Approximate values from a learned model for real and hypothetical materials.

Calculations on Zr<sub>2</sub>Pd on 6H-SiC(0001) with ML-r²SCAN yield an interface energy of 1.0 J m⁻².